At the ML-r2SCAN meta-GGA level, the (13-1) surface of Ba5Sb3 (space group C2/m) shows a work function of 2.44 eV.
According to ML-HSE06 with spin–orbit coupling, the interface of aluminum arsenide with AlSb0.875As0.125, pseudomorphic on InAs0.4375P0.5625(001) (remark: this method failed a lab check) has a hole barrier from the first layer into the second of -0.61 eV.
At the ML-r2SCAN+U level, a neutral nickel vacancy (V_{Ni}) in Ni2 O8 P2 Ra1 (space group R-3, #148) (in the nickel-rich limit) shows a formation energy of 5.61 eV.
At the ML-r2SCAN+U level, F12 Fe1 Ga1 In1 Mn1 Y1 (space group C2, #5) (remark: without LO-TO splitting) shows a highest zone-center phonon of 574 cm-1.